# Predictions of a model fitted to DFT for possibly hypothetical materials (not calculations)

Ca3ThNi8 (1 1 0) in #25 | ML-r2SCAN | surface energy per unit area 1.30 J/m^2
CaRhIrO6 (0001) in #163 | ML-r2SCAN | ionization energy 6.09 eV